Estimates, from a fitted model

Each compound, then its ML-estimated band gap [eV]
BAs₀.₁P₀.₉ = 2.10
Sc₀.₉₇Cr₀.₀₃AgP₂Se₆ = 1.46
Cu0.55Sr1.45ZnWO6 (space group I4/m) = 2.60
Ge₀.₉₉Sn₀.₀₁S = 1.58
Cs₃K₂P₃O₁₀ = 6.85
In2.21O0.15Se4.85Zn1.685 = 1.87
Ag1.8Cu0.2SrSiS4 = 2.24
Mg3SrLaO6 = 5.58
Mn₀.₉₉Cd₀.₀₁OsO₄ = 0.84
Ba3CaTe4 (space group Cmmm) = 3.07
Ba3GaSe4Br = 2.89
CuP₀.₆As₀.₄ = 0.92
C₀.₇Rh₀.₃ = 1.37
BaCu₂GeSe₃.₂₅S₀.₇₅ (space group P3₁, trigonal) = 2.07
Zn₀.₈₁Cd₀.₁₉Se = 2.38
Cs₃Sb₀.₇Bi₁.₃Br₉ = 2.42